Estimates, from a fitted model

Columns: ML-estimated thermal conductivity κ [W/(m K)]; ML-estimated modulus of compression [GPa]; ML-estimated melting temperature T_m [K]; ML-estimated energy of formation [eV/atom]
AgPtF<sub>5</sub> 1.02 30.4 656 -1.38
KGdNbSe<sub>7</sub> 0.75 24.8 1090 -1.07
PrMn3P3 2.96 86 1618 -0.92
KCeF<sub>5</sub> 2.22 30.9 849 -3.73
BaSnO<sub>2</sub> 1.99 51 1381 -2.26
Ca4PbO6 2.53 108 2035 -2.70
Zn<sub>0.96</sub>Cd<sub>0.04</sub>S [P6<sub>3</sub>mc] 9.3 76 1813 -1.04
Cs<sub>2</sub>TeSe<sub>4</sub> 0.455 14.2 723 -0.72
Dy<sub>3</sub>IO<sub>7</sub> 1.27 126 1997 -2.92
As<sub>3</sub>Te<sub>4</sub> 1.12 34.5 674 -0.06
Ho<sub>2</sub>Ce<sub>12</sub>As<sub>7</sub> 1.90 60 1888 -1.15
Sc<sub>2</sub>Ni<sub>3</sub>Se<sub>2</sub> [R-3m] 6.7 101 1507 -0.95
KGaS2 2.77 31.5 1174 -1.26
Ba<sub>3</sub>InSb<sub>3</sub> 0.77 30.1 1351 -1.02
Ca<sub>3</sub>Ga<sub>3</sub>SbGe<sub>2</sub>Se<sub>14</sub> 0.60 37.3 1070 -0.95
Gd<sub>2.97</sub>Pb<sub>0.03</sub>Fe<sub>5</sub>O<sub>12</sub> 4.43 157 1869 -2.54
RbBaSb 0.81 19.7 1239 -0.89
CrHgI<sub>5</sub> 0.54 14.7 631 -0.44
BaNaNdBrF<sub>5</sub> 1.25 50 1217 -3.71
Ca<sub>1.004</sub>Mg<sub>0.8347</sub>Co<sub>0.1473</sub>Fe<sub>0.011</sub>Mn<sub>0.003</sub>C<sub>2</sub>O<sub>6</sub> 4.65 98 1291 -2.33
NaGa<sub>3</sub>As<sub>2</sub>S<sub>2</sub> [P-4m2] 3.27 54 1299 -0.74
Ba<sub>4</sub>ErSm<sub>3</sub>O<sub>10</sub> 1.16 100 2194 -3.44
SnBiF<sub>7</sub> 1.18 27.1 809 -2.46
Cs<sub>3</sub>Bi<sub>2</sub>I<sub>6</sub>Br<sub>3</sub> 0.201 12.3 869 -1.12
K<sub>9</sub>V<sub>3</sub>Cd<sub>2</sub>Se<sub>14</sub> 0.70 19.2 986 -1.09
Ga<sub>2</sub>GeO<sub>5</sub> 6.3 135 1732 -2.16
LiY<sub>0.2</sub>Lu<sub>0.8</sub>F<sub>4</sub> 3.81 85 1128 -4.03
Na<sub>5</sub>PrW<sub>4</sub>O<sub>16</sub> 1.51 56 1209 -2.44
CsScO<sub>2</sub> [P6<sub>3</sub>/mmc] 2.45 87 1882 -2.97
La<sub>2</sub>Ni<sub>3</sub>H<sub>12</sub> 12.0 70 934 -0.37
Al<sub>2</sub>Sn 69 61 719 0.03
Y<sub>1.98</sub>Eu<sub>0.02</sub>O<sub>2</sub>S 8.0 122 2388 -3.69